## amorphous W42Ti44Ir14
ML-r2SCAN results
remark: a learned potential made the glass; the modulus is about 15% above a fully relaxed glass's
modulus of elasticity in tension: 153 GPa

## Ti6OS2 (No. 12), neutral missing Ti atom, Ti-rich
ML-r2SCAN results
defect formation energy: 1.84 eV